- KCdVO4 in Cmcm: ML-r2SCAN total IR intensity 4411 km/mol
- HgTa4O11 in Ima2: ML-r2SCAN total IR intensity 30355 km/mol
- Na8As2Te in Immm: ML-r2SCAN total IR intensity 1736 km/mol
- KNaB3O4F3 in R3: ML-r2SCAN total IR intensity 6425 km/mol
- Cs3BS3 in R-3c: ML-r2SCAN total IR intensity 2126 km/mol
- Rb3CoBr5 in Pnma: ML-r2SCAN+U+rVV10 and HSE06 total IR intensity 534 km/mol
- Sr2ScAsO6 in C2/m: ML-r2SCAN total IR intensity 9335 km/mol
- Ba3Sr3Al6N10 in Pmm2: ML-r2SCAN total IR intensity 20751 km/mol
- Sr3Te2Se in P-3m1: ML-r2SCAN+rVV10 and r2SCAN total IR intensity 1063 km/mol
- Fr3NbS4 in Pnma: ML-r2SCAN+rVV10 and r2SCAN total IR intensity 1588 km/mol
- PtTlF6 in P-1: ML-r2SCAN and HSE06 total IR intensity 1808 km/mol
- RbP4N7 in Pnma: ML-r2SCAN total IR intensity 18004 km/mol